Estimates, from a fitted model

For each compound: ML-estimated formation enthalpy [eV/atom]; ML-estimated characteristic Debye temperature [kelvin]
Ni-Sn compound NiSn$_2$ = -0.24 243
Rb2PdCl4 = -1.6 163
yttrium tantalum oxide (Y$_2$Ta$_2$O$_7$) = -3.4 452
Ti-Pt compound Ti$_5$Pt$_3$ = -0.79 277
Ru-Au compound Ru$_{0.8}$Au$_{0.2}$ = 0.13 409
Gd-Fe compound Gd$_3$Fe$_{22}$ = -0.03 361
As1 I5 = -0.06 101
Ca2 F14 H16 O6 Sr3 = -2.4 378
Zn-Hg compound Zn$_{11}$Hg$_2$ = -0.03 263
Ni2 Si1 Te4 = -0.26 198
sodium aluminum nitride (Na$_3$AlN$_2$) [#136] = -0.61 503
praseodymium bismuth oxide (PrBiO$_3$) = -2.5 277
Mn1 O7 Se1 Te2 Y2 = -2.2 314
Ge1 Sb1 = -0.02 218
BPO2 = -1.9 366
Yb-Cu-Au compound YbCu$_3$Au$_3$ = -0.32 211
Os-Ga compound OsGa = -0.13 338
BaPtBr6 = -1.2 132
thallium potassium gadolinium fluoride (Tl$_2$KGdF$_6$) = -3.0 191
Ag1 Fe1 H4 O8 Se2 = -1.0 307
C1 F2 O2 Rb1 = -1.9 201
manganese germanide (MnGe$_2$) = -0.07 390
MnAl2 = -0.22 527
In-Mn compound In$_5$Mn [#65] = -0.03 195